Estimated by a model fitted to DFT

cubic TbHg(111) deposited on cubic BeSe(110); ML-r²SCAN+rVV10 (remark: this method failed a lab check: work of separation); ideal work of separation (W_sep) 1.19 J/m^2